According to ML-DFT-HSE06, TaTi6Se7S26 in P-3 has an estimated bandgap energy of 0.09 eV. At the ML-DFT-r2SCAN level, Ti11Cr4Fe2C2 in P-31m shows an electrical resistivity at 300 K of 149 uOhm cm. According to ML-r2SCAN+rVV10, non-crystalline cobalt-germanium-sulfur (16 at.% Co, 2 at.% Ge and 82 at.% S) (remark: a learned potential made the glass) has a Young's modulus of 17.8 GPa. At the ML-DFT-r2SCAN level, AuIn7GeO8 in F-43m shows a shear modulus of elasticity of 39.9 GPa. At the ML-DFT-HSE06 level, AgRb2Br3 in Pnma shows an estimated bandgap energy of 3.94 eV. At the ML model of the study of adsorption in HSE06 (starting from r2SCAN's structures) level, the (001) surface plane of O5ZnP in P4/mmm shows a hybrid-DFT (HSE06) adsorption energy for *H of -1.66 eV. According to ML-DFT-HSE06, RaZnGeO4 in P63 has an estimated bandgap energy of 4.63 eV. At the ML-DFT-r2SCAN level, the (112) surface plane of Zn3SO6 in P4/ncc shows a valence band maximum below the vacuum level of 6.66 eV. At the ML-r2SCAN+rVV10 with HSE06 band edges level, the Cd (0001)/ZrSe3 monolayer junction (remark: this method failed a lab check) shows an n-type barrier height of 0.38 eV. At the ML-DFT-r2SCAN level, a dilute Ga solute in Pt in Fm-3m shows an impurity solution energy relative to its pure element of -1.84 eV. At the ML-HSE06 on a learned potential's paths level, Ca vacancy (V_Ca) diffusion in CoCa2SbO6 in C2/m (ion charge: 2, path: the easiest) shows a diffusion energy barrier of 2.11 eV. According to ML-HSE06 on a learned potential's paths, Ti migration by the vacancy mechanism in TiAgIn in C2 (path: the easiest) has a diffusion energy barrier of 1.22 eV. At the ML-HSE06 + SOC level, In0.6875Al0.125Ga0.1875As0.1875P0.8125/InAs0.8125P0.1875 on InP(001) (remark: this method failed a lab check) shows a valence band offset of In0.6875Al0.125Ga0.1875As0.1875P0.8125 with respect to InAs0.8125P0.1875 of -0.38 eV. According to ML-DFT-PBEsol, Ir2MgErGd in P2/c has a shear modulus of elasticity of 36.2 GPa. At the ML-DFT-r2SCAN level, Mg5(AsO4)3(OH) in P63 shows an E_form of -2.20 eV per atom. At the ML-r2SCAN+rVV10 level, KTeAs in P31m shows an estimated bandgap energy of 0.76 eV.